Compound; Method; Remark; Conduction-band offset ΔEc (barrier for electrons) [eV]
HoSmO3/single-layer WS2 stack; ML-r2SCAN with hybrid band edges; "a learned potential made the glass; this method failed a lab check; 4f levels left out"; 3.0